Surrogate-model predictions

{"compound": "Pmmn TaNi3(010) on P-6m2 LiPd(10-10)", "method": "surrogate r2SCAN+rVV10", "work of separation per unit area [J m⁻²]": 3.82}
{"compound": "Lu2Ti2O7(100) grown on GeAsSe(001)", "method": "surrogate r2SCAN+rVV10", "work of separation per unit area [J m⁻²]": 0.31}
{"compound": "ZrGe2(021) grown on Pt2B(0001)", "method": "surrogate r2SCAN+rVV10", "work of separation per unit area [J m⁻²]": 3.09}
{"compound": "P63/mmc WS2(0001) on R-3m Ba3P2O8(0001)", "method": "surrogate r2SCAN+rVV10", "work of separation per unit area [J m⁻²]": 0.33}
{"compound": "P63/mmc Pt2Si3(0001) on P63/mmc Sm(0001)", "method": "surrogate r2SCAN+rVV10", "work of separation per unit area [J m⁻²]": 3.5}
{"compound": "Ru(10-10) grown on NbAu2(11-20)", "method": "surrogate r2SCAN+rVV10", "work of separation per unit area [J m⁻²]": 4.85}
{"compound": "PrH2(110) grown on ScGe2(010)", "method": "surrogate r2SCAN+rVV10", "work of separation per unit area [J m⁻²]": 1.95}
{"compound": "ThP(100) grown on SrSnO3(010)", "method": "surrogate r2SCAN+rVV10", "remark": "this method failed a lab check: work of separation", "work of separation per unit area [J m⁻²]": 2.64}